Values estimated by a neural network (not calculations):

ML-r2SCAN+rVV10 and r2SCAN predicts that Ca6Mg3BiSb2N3 in #15 has a polaron binding energy E_pol (electron) of 27 meV.
ML-r²SCAN gives niobium(V) fluoride in #160 an electronic band gap at the r2SCAN level without SOC of 5.8 eV.